Machine-learning estimates for real and hypothetical materials (not first-principles results):

1. Rh-Ir compound Rh7Ir [Fm-3m]: ML-r2SCAN absorptive part ε_2 of the complex permittivity for 633 nm light 33
2. PaNb2SnCl3O8 [I-4], at 300 K: ML-r2SCAN+rVV10 tunnelling contribution as a percentage of thermal conductivity 24
3. LaPtGa4 [Cmcm]: ML-r2SCAN intensity reflection coefficient at 650 nm 64 %
4. VCoBN [P4/nmm]: ML-r2SCAN elastic stiffness constant C12 204 GPa
5. NH4Ga(NH3)Br4 [C2/m]: ML-r2SCAN+rVV10 V/N 15 Å3/atom
6. Zn2Cd2TeS3 [P-4m2]: ML-r2SCAN+rVV10 Young's modulus 58 GPa
7. LaMnPtO6 [P312]: ML-r2SCAN asymptotic Curie temperature 258 K
8. LaZn (100) on a tetragonal BaCl2 (001) substrate: ML-r2SCAN+rVV10 closest atomic contact across the interface 2.8 Å
9. Ca3Pd4Zn7 [C2/m]: ML-r2SCAN C_abs/V of a small sphere in water (400–700 nm) 25 μm²/μm³
10. MnC6O4N6H4 [P23]: ML-r2SCAN+rVV10 maximum local magnetic moment 4 μ_B
11. La7Si10Au12 [R-3m]: ML-r2SCAN Fermi-level density of states 0.35 per eV per atom
12. Y-Ir-Pd compound Y7IrPd4 [Cm]: ML-r2SCAN elastic stiffness constant C13 58 GPa
13. La-Rh-Sn compound LaRh2Sn4 [Pnma]: ML-r2SCAN bulk-to-shear modulus ratio 2.1
14. RbNaNiAs2 [R3c]: ML-r2SCAN ρ 4.3 g/cm3
15. RbNiO2 (rubidium nickel oxide) [C2/m]: ML-r2SCAN+U bulk modulus under hydrostatic loading 37 GPa
16. Cu-Co-Sn compound CuCoSn4 [P2/m]: ML-r2SCAN lowest bulk plasmon energy 15 eV
17. Sr2W2N5 [P4/mmm]: ML-r2SCAN intensity reflection coefficient at 550 nm 31 %
18. KMoSe3 (potassium molybdenum selenide) [R-3]: ML-r2SCAN+rVV10 T_MFA 170 K
19. Sr3Fe2WO9 (strontium iron tungsten oxide) [P63mc]: ML-r2SCAN+U phonon free energy F_ph(200 K) 45 meV atom⁻¹
20. Bi3GaO7 (bismuth gallium oxide) [P21]: ML-r2SCAN+U predicted direct band gap deformation potential ∂E_g,dir/∂ln V -1.1 eV
21. potassium aluminum carbonate hydroxide [Imma]: ML-r2SCAN vibrational zero-point energy 141 meV atom⁻¹
22. Sc12CoB16Ir3 [P4/nmm]: ML-r2SCAN universal elastic anisotropy index 0.10
23. NaP2Pt3N7 [R32]: ML-r2SCAN shifted to the HSE06 gap refractive index for 589 nm light polarised parallel to the c-axis 2.9
24. Mg-Al-Zn-Ni compound Mg7AlZn2Ni2 [C2/m]: ML-r2SCAN Young's modulus 84 GPa